A fitted model's guesses (not simulated directly)

Compound & Space group & Functional & Result \\
\hline
orthorhombic MgGa$_2$ & Cmmm, No. 65 & ML-r2SCAN, quasi-harmonic to first order & r²SCAN orientation-averaged coefficient of linear thermal expansion at room temperature 23.2 ppm/K \\
cubic GaRh$_{11}$ & Pm-3m, No. 221 & ML-r2SCAN, quasi-harmonic to first order & r²SCAN orientation-averaged coefficient of linear thermal expansion at room temperature 9.2 ppm/K \\
orthorhombic BiPdTe & Pmn2$_1$, No. 31 & ML-r2SCAN, quasi-harmonic to first order & r²SCAN orientation-averaged coefficient of linear thermal expansion at room temperature 12.3 ppm/K \\
Nb2In2C & P-3m1 & ML-r2SCAN, quasi-harmonic to first order & r²SCAN orientation-averaged coefficient of linear thermal expansion at room temperature 8.9 ppm/K \\
orthorhombic NiBe$_2$Al$_4$ & Cmcm, No. 63 & ML-r2SCAN, quasi-harmonic to first order & r²SCAN orientation-averaged coefficient of linear thermal expansion at room temperature 12.9 ppm/K \\
tetragonal V$_5$Sb$_4$ & I4/m, No. 87 & ML-r2SCAN & average linear thermal expansivity at room temperature 12.3 ppm/K \\
monoclinic Bi$_6$TeO$_{12}$ & P2/m, No. 10 & ML-r2SCAN+rVV10 & average linear thermal expansivity at room temperature 8.1 ppm/K \\
tetragonal Y$_4$Mg$_3$Fe & P4/mmm, No. 123 & ML-r2SCAN & average linear thermal expansivity at room temperature 13.1 ppm/K \\
AgTiO2Cl & Cc & ML-r2SCAN, quasi-harmonic to first order & r²SCAN orientation-averaged coefficient of linear thermal expansion at room temperature 12.5 ppm/K \\
rhombohedral Tl$_8$C$_3$N$_4$ & R-3m, No. 166 & ML-r2SCAN & average linear thermal expansivity at room temperature 20.7 ppm/K \\
tetragonal RbKO$_3$ & I4/mcm, No. 140 & ML-r2SCAN, quasi-harmonic to first order & r²SCAN orientation-averaged coefficient of linear thermal expansion at room temperature 34.4 ppm/K \\
orthorhombic SrLu$_2$O$_4$ & Pnma, No. 62 & ML-r2SCAN, quasi-harmonic to first order & r²SCAN orientation-averaged coefficient of linear thermal expansion at room temperature 9.5 ppm/K \\